Compound; Space group; Case; Theory; Remark; Result
Ti4V4N7; I4/mmm; (101) surface; ML-DFT-r2SCAN; -; work function Φ 3.24 eV
V impurity in Co at T = 700 K; -; -; ML-DFT-r2SCAN; -; grain-boundary segregation free energy ΔG_seg -0.18 eV
CrCsF₄; #119; -; ML-r2SCAN+U; -; formation enthalpy -3.13 eV per atom
Li₅O₆Re; #12; Zn_Li defect, under the most favorable growth conditions for the defect; ML-r2SCAN with HSE06 band edges; further charges may be stable; formation energy for E_F in the middle of the band gap -0.94 eV
AsFO₄RbSc; #33; -; ML-DFT-r2SCAN; -; high-frequency dielectric constant 2.82
Ge₂Ru₂Ti; #139; (215) surface plane; ML-DFT-r2SCAN; -; work function Φ 4.48 eV
AgMg₄; #87; -; ML-DFT-r2SCAN; -; incompressibility 50.1 GPa
AgBi₂Ni; #164; -; ML-DFT-r2SCAN; -; formation enthalpy 0.04 eV per atom
Cu₃Ge₈Zn₃; #191; (101̄1) surface plane; ML-r2SCAN+rVV10; -; work function Φ 4.54 eV
BaGdKMo₃O₁₂; #5; -; ML-HSE06, on the structure from r2SCAN+U; -; high-frequency dielectric constant 3.38
Zn4SiN4; Pbca; -; ML-DFT-r2SCAN; -; high-frequency dielectric constant 6.28
CoTh; #194; Co_Th–Th_Co double antisite, charge: 0; ML-r2SCAN+rVV10; -; energy required to interchange two atoms on nearby lattice sites 5.29 eV
Cd₂Cs₂O₈PV; #2; -; ML-DFT-HSE06; -; predicted electronic band gap 4.72 eV
Bi₂MgO₆Ti; #146; -; ML-HSEsol; -; predicted electronic band gap 3.97 eV
Al₀.₈La₀.₂O₀.₉₁N₀.₃₉ in contact with 4H-SiC; -; -; ML-r2SCAN with hybrid band edges; "a learned potential made the glass; this method failed a lab check"; CBO (Al₀.₈La₀.₂O₀.₉₁N₀.₃₉ relative to 4H-SiC) 0.67 eV
BHf₃In; #221; (310) surface plane; ML-RPBE; -; E_ads of CH₃ (RPBE) -0.16 eV
GaP(110) deposited on hexagonal CuAlO₂(112̄0); -; -; ML-r2SCAN+rVV10 with HSE06 band edges; -; VBO (GaP relative to CuAlO₂) 0.76 eV
junction between GaN and Mg₀.₂₅Cd₀.₀₆₂₅Zn₀.₆₈₇₅O, (0001) orientation, at the in-plane lattice constant of In₀.₂₅Ga₀.₇₅N; -; -; ML-HSE06 + SOC; this method failed a lab check; VBO (GaN relative to Mg₀.₂₅Cd₀.₀₆₂₅Zn₀.₆₈₇₅O) 0.24 eV
a-Zn₃₁.₇In₁₂.₄Sn₁.₈O₅₄; -; -; ML-r2SCAN+rVV10; a learned potential made the glass; per-atom formation energy -1.62 eV per atom
TbMg(100) on top of AlB₂(0001); -; -; ML-r2SCAN+rVV10; this method failed a lab check; ideal work of separation (W_sep) 4.48 J/m^2
CoNi₅O₈; #216; -; ML-DFT-HSE06; -; predicted electronic band gap 0.03 eV
AsInTeZn; #46; -; ML-r2SCAN+rVV10; -; predicted electronic band gap 0.79 eV
GeBi4S7; P-3m1; (10-13) surface; an ML model of the study of adsorption in HSE06 (starting from r2SCAN+D4's structures); -; energy of adsorption of CO from the Heyd–Scuseria–Ernzerhof (HSE06) functional -0.26 eV
Ba₃O₇Ta₂; #65; (111) surface plane; ML-DFT-r2SCAN; -; E_surf 0.82 J/m^2